Calculated results with some random noise added

| compound | space group | system | theory | remark | result |
|---|---|---|---|---|---|
| polar orthorhombic hafnium oxide | Pca2_1, No. 29 | yttrium-on-hafnium substitution next to a nitrogen-on-oxygen substitution | approximate HSE06 hybrid DFT | - | pair binding energy for N(O)′ + Y(Hf)′ -> (N(O)–Y(Hf))′′ (energy cost of separating the pair) -0.17 eV |
| beta-silicon nitride | - | hydrogen interstitial next to a boron-on-silicon substitution | approximate HSE06 hybrid DFT | - | pair binding energy for B(Si)′ + H(i)′ -> (B(Si)–H(i))′′ (energy cost of separating the pair) -0.09 eV |
| HfZrO4 | Pc | La on Zr's site next to N on O's site, an ordered alloy | approximate HSE06 hybrid DFT | the host may rearrange around La_Zr–N_O(+6); La_Zr–N_O(+6) may not be converged; the host may rearrange around La_Zr(+1); the host may rearrange around N_O(+5); N_O(+5) may not be converged | pair binding energy for La(Zr)^{•} + N(O)^{•••••} -> (La(Zr)–N(O))^{••••••} (energy cost of separating the pair) 1.07 eV |
| gallium nitride (GaN) | - | missing gallium atom next to an arsenic-on-nitrogen substitution | approximate HSE06 hybrid DFT | As_N–v_Ga can rearrange into a lower defect | pair binding energy for As(N)^{×} + v(Ga)′′ -> (As(N)–v(Ga))′′ (energy cost of separating the pair) 2.11 eV |
| bixbyite indium oxide | - | fluorine interstitial next to a gallium-on-indium substitution | approximate HSE06 hybrid DFT | Ga_In–F_i can rearrange into a lower defect; F_i can rearrange into a lower defect | pair binding energy for neutral pair from neutral constituents (energy cost of separating the pair) -0.34 eV |
| rhombohedral lanthanum aluminate | - | missing oxygen atom next to a calcium-on-lanthanum substitution | approximate HSE06 hybrid DFT | - | pair binding energy for Ca(La)′ + v(O)^{×} -> (Ca(La)–v(O))′ (energy cost of separating the pair) 0.16 eV |
| diamond-cubic Ge | Fd-3m | Al on Ge's site next to S on Ge's site | approximate HSE06 hybrid DFT | - | pair binding energy for Al(Ge)′ + S(Ge)^{••} -> (Al(Ge)–S(Ge))^{•} (energy cost of separating the pair) 1.16 eV |
| alpha-alumina | - | missing oxygen atom next to a zinc-on-aluminum substitution | approximate HSE06 hybrid DFT | - | pair binding energy for Zn(Al)^{×} + v(O)^{••} -> (Zn(Al)–v(O))^{••} (energy cost of separating the pair) 1.02 eV |
| zinc oxide (ZnO) | - | tin-on-zinc substitution next to a silicon-on-zinc substitution | approximate HSE06 hybrid DFT | - | pair binding energy for neutral pair from neutral constituents (energy cost of separating the pair) 0.14 eV |
| silicon (Si) | - | tin-vacancy complex | approximate HSE06 hybrid DFT | - | pair binding energy for Sn(Si)^{×} + v(Si)^{×} -> (Sn(Si)–v(Si))^{×} (energy cost of separating the pair) 0.98 eV |
| IGZO (InGaZnO4) | P2/m, No. 10 | antisite zinc on the gallium sublattice next to a tin-on-indium substitution, an ordered alloy | approximate HSE06 hybrid DFT | - | pair binding energy for neutral pair from neutral constituents (energy cost of separating the pair) 2.25 eV |
| diamond (carbon) | - | native carbon interstitial next to an aluminum substitutional | approximate HSE06 hybrid DFT | - | pair binding energy for Al(C)′ + C(i)^{×} -> (Al(C)–C(i))′ (energy cost of separating the pair) 1.56 eV |
| wurtzite AlN | P63mc | S on N's site next to a vacancy of N | approximate HSE06 hybrid DFT | - | pair binding energy for neutral pair from neutral constituents (energy cost of separating the pair) 1.51 eV |
| 4H-silicon carbide | - | missing silicon atom next to a chlorine-on-carbon substitution | approximate HSE06 hybrid DFT | v_Si can rearrange into a lower defect | pair binding energy for Cl(C)^{•••} + v(Si)′ -> (Cl(C)–v(Si))^{••} (energy cost of separating the pair) 4.51 eV |
| monoclinic zirconia | P2_1/c, No. 14 | silicon-on-zirconium substitution next to a lanthanum-on-zirconium substitution | approximate HSE06 hybrid DFT | - | pair binding energy for La(Zr)′ + Si(Zr)^{•} -> (La(Zr)–Si(Zr))^{×} (energy cost of separating the pair) 0.77 eV |
| gallium phosphide (GaP) | - | missing phosphorus atom next to a cadmium-on-gallium substitution | approximate HSE06 hybrid DFT | v_P can rearrange into a lower defect | pair binding energy for Cd(Ga)′ + v(P)′ -> (Cd(Ga)–v(P))′′ (energy cost of separating the pair) 0.41 eV |
| rutile tin dioxide | - | nitrogen-on-oxygen substitution next to a nitrogen-on-oxygen substitution | approximate HSE06 hybrid DFT | - | pair binding energy for N(O)^{×} + N(O)^{••} -> (N(O)–N(O))^{••} (energy cost of separating the pair) 2.52 eV |
| gallium arsenide (GaAs) | - | silicon-on-arsenic substitution next to a sulfur-on-arsenic substitution | approximate HSE06 hybrid DFT | - | pair binding energy for Fermi level at the valence band maximum (energy cost of separating the pair) 0.42 eV |
| alpha-quartz SiO2 | P3221 | C on Si's site next to Zr on Si's site | approximate HSE06 hybrid DFT | - | pair binding energy for C(Si)^{×} + Zr(Si)′ -> (C(Si)–Zr(Si))′ (energy cost of separating the pair) 1.6 eV |
| beta-gallium oxide | C2/m, No. 12 | missing oxygen atom next to a zirconium-on-gallium substitution | approximate HSE06 hybrid DFT | - | pair binding energy for Zr(Ga)^{•} + v(O)^{×} + e⁻ -> (Zr(Ga)–v(O))^{×} (energy cost of separating the pair) -0.56 eV |
| zinc-blende SiGe | - | missing silicon atom next to a tin-on-germanium substitution, an ordered alloy | approximate HSE06 hybrid DFT | Sn_Ge(0) can rearrange into a lower defect | pair binding energy for neutral pair from neutral constituents (energy cost of separating the pair) 0.04 eV |
| α-quartz germanium dioxide | - | missing germanium atom next to a hafnium-on-germanium substitution | approximate HSE06 hybrid DFT | v_Ge can rearrange into a lower defect | pair binding energy for neutral pair from neutral constituents (energy cost of separating the pair) 1.74 eV |